pretty sure the ML-estimated θ_D of LuRh<sub>2</sub>Sn (Fm-3m) is 335 K